Estimated by a model fitted to DFT

Compound & Symmetry & System & Method & Remark & Result \\
\hline
Si2N2O & Cmc21 & Cu_i-H_i pair & ML-estimated HSE06 & shallow levels aren't counted & transition level above valence band (+2/0) 2.62 eV \\
α-quartz SiO2 & - & H_i interstitial beside a P_O substitution & ML-HSE06 & shallow levels aren't counted & energy of the 0/-2 transition above the valence band top 6.99 eV \\
wurtzite GaN & P63mc & Na in place of one Ga atom beside a Mg atom occupying a Ga site & ML-HSE06 & shallow levels aren't counted & ε(0/-1) referenced to the valence band edge 0.7 eV \\
θ-Al2O3 & - & complex of one Sr atom in place of a host Al atom and Sn occupying one Al site at nearest-neighbour separation & surrogate HSE06 & shallow levels aren't counted & thermodynamic +2/+1 level above the valence band 0.32 eV \\
hexagonal La2O3 & - & 1NN complex of the Mg_La substitutional defect with W occupying one La site & ML-HSE06 & shallow levels aren't counted & +1/0 charge-state transition energy above the VBM 3.14 eV \\
polar orthorhombic HfO2 & - & complex of substitutional strontium on the hafnium sublattice and tellurium in place of one oxygen atom & surrogate HSE06 & shallow levels aren't counted & ε(0/-2) referenced to the valence band edge 2.45 eV \\
C & Fd-3m & nearest-neighbour configuration of Cl substituting for C and substitutional Si on the C site & ML-estimated HSE06 & shallow levels aren't counted & location of ε(0/-1) above the valence band edge 4.28 eV \\
4H-SiC & - & vacancy left by a missing Si atom paired with the Lu_C substitutional defect at nearest-neighbour distance & ML-HSE06 & shallow levels aren't counted & 0/-1 level relative to the VBM 1.91 eV \\
wurtzite AlN & P63mc & C atom occupying an Al site paired with a Mg atom occupying an Al site & surrogate HSE06 & shallow levels aren't counted & -2/-3 thermodynamic level (from VBM) 5.44 eV \\
bulk hexagonal BN & - & substitutional Sn on the B sublattice next to a N atom at an interstitial site & surrogate HSE06 & shallow levels aren't counted & -1/-2 ionization level above the VBM 3.88 eV \\
ceria (CeO2) & - & complex of Hf on the Ce sublattice and one Ce atom in an interstitial position at nearest-neighbour separation & ML-estimated HSE06 & shallow levels aren't counted & energy of the +2/+1 transition above the valence band top 3.15 eV \\
α-Ge & - & S_Ge substitution next to a Na atom at an interstitial site & estimated HSE06 & shallow levels aren't counted & +1/-1 level relative to the VBM 0.72 eV \\